Estimated by a model fitted to DFT

ML-HSE06 run on polar orthorhombic HfO2, Lu at a Hf site next to N substituting for O finished: E_B (neutral) = 1.47 eV